# Predictions of a model fitted to DFT for possibly hypothetical materials

We ran ML-r2SCAN on a learned potential's paths on vacancy-mediated Ru self-diffusion in Lu2RuAl [Amm2] (path: the easiest) and found that its migration barrier E_m is 1.73 eV.
When vacancy-mediated F self-diffusion in SrCa2VF8 [P1] (ion charge: -1, path: the easiest) is calculated with ML-r2SCAN on a learned potential's paths, the migration barrier E_m is 0.49 eV.
When CoAl (110) on a Nb2O5 (110) substrate is calculated with ML-r2SCAN+rVV10 with HSE06 band edges, the φ_Bn is 0.72 eV.
When Zn2SiO4 [Pnma] is calculated with ML-HSE06, the ε(0) is 6.10.
When YGa3B2 [P6/mmm] is calculated with ML-r2SCAN+rVV10, the E_f is -0.23 eV per atom.
When Ta2As4O11 [P-1] is calculated with ML-r2SCAN+rVV10, the estimated band gap is 3.47 eV.
When Cs2LiScI6 [R-3m] is calculated with ML-r2SCAN+rVV10, the conduction-band effective mass is 3.0 m_e.
We ran ML-r2SCAN+U+rVV10 on MgCd3Br2Cl6 [P-1] and found that its conduction-band effective mass is 0.36 m_e.
When CsRbLiAlFeF9 [F-43m] is calculated with ML-r2SCAN, quasi-harmonic to first order, the average linear CTE at room temperature (r2SCAN) is 30.7 ×10⁻⁶ K⁻¹.
When Cr7S8(20-1) [C2/m] is calculated with ML-RPBE, the RPBE ΔE_ads(*N) is 0.62 eV.
We ran ML-r2SCAN+rVV10 with HSE06 band edges on the ML phosphorene/CoSi2 (110) interface (remark: this method failed a lab check) and found that its φ_Bn is 0.58 eV.
When La2Ga4O9 [C2] is calculated with ML-r²SCAN (remark: without LO-TO splitting), the top zone-centre optical mode is 786 cm⁻¹.
When SrCu4O8 [C2/m] is calculated with ML-HSE06, the electronic dielectric constant is 5.62.
We ran ML-HSE06 on CoSnOS [P-1] and found that its electronic dielectric constant is 8.5.
We ran an ML model of a dielectric-dependent hybrid with spin–orbit coupling on a β-Ga1.75In0.25O3/β-Ga0.5Al1.5O3 heterostructure (substrate: β-Al0.75In0.5Ga0.75O3(001)) (remark: this method failed a lab check) and found that its valence band offset (β-In0.25Ga1.75O3 relative to β-Al1.5Ga0.5O3) is 0.26 eV.
We ran ML-rev-vdW-DF2 on Ti8Ge2Ru3Se24 [Cmmm] and found that its estimated band gap is 0.00 eV.